Estimated by a model fitted to DFT

When cubic TbHg (100) on top of cubic Ir (100) is calculated with ML-r2SCAN+rVV10, the work of separation is 4.83 J/m2.
When the Fe (110)/ZnAl2O4 (001) interface is calculated with ML-r2SCAN+rVV10 (remark: this method failed a lab check: a work of adhesion's change between two substrates), the work of separation is 1.35 J/m2.